# Properties predicted by machine learning

[ML-r2SCAN] crystalline Ti3MoN4 in contact with a-Al2O3, with 7 interfacial O atoms per nm² (remark: a learned potential made the glass; this method failed a lab check): effective work function = 5.99 eV
[ML-r2SCAN+rVV10] Y3CoAlS7 (P63): hole mass = 3.7 m_e
[ML-r2SCAN with HSE06 band edges] orthorhombic cesium fluoborate (Pnma, #62), Si-on-B substitution (remark: further charges may be stable): transition level above valence band (0/-1) = 7.70 eV
[an ML model of the study of adsorption in HSE06+D4 (starting from r2SCAN's structures)] monoclinic HfTe (Pm, #6), (013) surface: adsorption energy of CO by HSE06+D4 = -2.68 eV
[ML-r2SCAN+rVV10 with HSE06 band edges] film of Cu (001) on HfSiO4 (101): electron barrier = 3.52 eV
[ML-r2SCAN] tetragonal HNaNdNbO5 (P4/nmm, #129) (remark: without LO-TO splitting): top optical phonon = 3187 cm⁻¹
[ML-r2SCAN+rVV10] R-3m TlErS2 (0001) grown on R-3c LaAlO3 (01-12) (remark: this method failed a lab check): work of separation = 0.80 J/m²
[ML-r2SCAN+rVV10] amorphous silicon-tellurium-selenium (14 at.% Si, 52 at.% Te and 34 at.% Se) (remark: a learned potential made the glass): density = 4.72 g/cm³